Estimated by a model fitted to DFT

Calculations on AlB2-type ThNi₂ (101̄0) with a pyrochlore Bi₂Ru₂O₇ (111) overlayer with surrogate r²SCAN+rVV10 yield a work per unit area to separate the interface into two free surfaces of 4.27 J/m2.

With surrogate r²SCAN+rVV10, we obtain for orthorhombic Ca₂Sn (100) with a tetragonal AcOBr (001) overlayer a work per unit area to separate the interface into two free surfaces of 0.22 J/m2.

With surrogate r²SCAN+rVV10, we obtain for rock-salt TbAs (100) with a B2 ErMg (100) overlayer a work per unit area to separate the interface into two free surfaces of 2.26 J/m2.

Calculations on orthorhombic Pd₂B (101) with a tetragonal MoO₂ (100) overlayer with surrogate r²SCAN+rVV10 yield a work per unit area to separate the interface into two free surfaces of 1.73 J/m2.

Calculations on Pnma NiSi(001) on Fm-3m TbTe(100) with surrogate r²SCAN+rVV10 yield a work per unit area to separate the interface into two free surfaces of 1.56 J/m2.

With surrogate r²SCAN+rVV10, we obtain for trigonal ZrSe₂ (0001) with a β′-TaRu (110) overlayer (remark: this method failed a lab check: work of separation) a work per unit area to separate the interface into two free surfaces of 1.6 J/m2.

With surrogate r²SCAN+rVV10, we obtain for P63/mmc Ti2GaN(0001) on I4/mcm CuAl2(211) a work per unit area to separate the interface into two free surfaces of 4.11 J/m2.

Calculations on Pd (111) deposited on ZrSiO₄ (100) with surrogate r²SCAN+rVV10 (remark: this method failed a lab check: a work of adhesion's change between two substrates) yield a reversible work per unit area to separate the interface into two free surfaces of 1 J/m2.

Calculations on Fd-3m YNi2(110) on P63/mmc NiAs(10-10) with surrogate r²SCAN+rVV10 yield a work per unit area to separate the interface into two free surfaces of 3.24 J/m2.

Calculations on rock-salt MgO (100) with a hexagonal Tc (101̄0) overlayer with surrogate r²SCAN+rVV10 (remark: this method failed a lab check: work of separation) yield a work per unit area to separate the interface into two free surfaces of 1.09 J/m2.

With surrogate r²SCAN+rVV10, we obtain for P4/mbm Mo3B2(201) on R3m GeTe(11-20) (remark: this method failed a lab check: work of separation) a work per unit area to separate the interface into two free surfaces of 2.29 J/m2.

With surrogate r²SCAN+rVV10, we obtain for rhombohedral NiS (022̄1) with a cubic PtAl (110) overlayer a work per unit area to separate the interface into two free surfaces of 1.9 J/m2.

Calculations on monoclinic Cu₂GeSe₃ (010) with a cubic Cu₃VS₄ (110) overlayer with surrogate r²SCAN+rVV10 yield a work per unit area to separate the interface into two free surfaces of 0.74 J/m2.

Calculations on tetragonal Nb₄N₅ (100) with a tetragonal Ba₂Nb₅O₉ (001) overlayer with surrogate r²SCAN+rVV10 yield a work per unit area to separate the interface into two free surfaces of 1.77 J/m2.

Calculations on hexagonal SrCuAs (0001) with an antiperovskite Na₃OCl (100) overlayer with surrogate r²SCAN+rVV10 yield a work per unit area to separate the interface into two free surfaces of 1.09 J/m2.

Calculations on monoclinic Nb₆C₅ (110) with a tetragonal Sn (100) overlayer with surrogate r²SCAN+rVV10 yield a work per unit area to separate the interface into two free surfaces of 2.23 J/m2.

With surrogate r²SCAN+rVV10, we obtain for Pbcn V2C(110) on P4/mbm RbAlF4(001) (remark: this method failed a lab check: work of separation) a work per unit area to separate the interface into two free surfaces of 0.5 J/m2.

Calculations on trigonal PtSe₂ (0001) with a monoclinic Nb₂Se₃ (101̄) overlayer with surrogate r²SCAN+rVV10 yield a work per unit area to separate the interface into two free surfaces of 0.35 J/m2.

With surrogate r²SCAN+rVV10, we obtain for SiC (110) (F4̄3m) with a cubic LiBr (110) overlayer a work per unit area to separate the interface into two free surfaces of 0.74 J/m2.

With surrogate r²SCAN+rVV10, we obtain for I-42d CuInTe2(110) on R-3m RbTmS2(10-14) a work per unit area to separate the interface into two free surfaces of 0.49 J/m2.

With surrogate r²SCAN+rVV10, we obtain for rhombohedral LaAlO₃ (112̄0) with a monoclinic AlNbO₄ (110) overlayer a work per unit area to separate the interface into two free surfaces of 1.92 J/m2.

Calculations on orthorhombic Nb₂C (100) with a body-centered tetragonal In (001) overlayer with surrogate r²SCAN+rVV10 yield a work per unit area to separate the interface into two free surfaces of 2.78 J/m2.

Calculations on Sb (0001) deposited on Al-terminated Nb₂AlC (0001) with surrogate r²SCAN+rVV10 (remark: this method has passed no lab check, and failed one on pairs that react) yield a reversible work per unit area to separate the interface into two free surfaces of 1.12 J/m2.

With surrogate r²SCAN+rVV10, we obtain for I4/mmm MoSi2(110) on R-3m AgScO2(01-12) (remark: this method failed a lab check: work of separation) a work per unit area to separate the interface into two free surfaces of 1.48 J/m2.